Surrogate-model predictions for possibly hypothetical materials:

monoclinic Mg2Ge2As3P (C2), (100) face, from the bulk band edges by ML-r²SCAN → ionisation energy 5.4 eV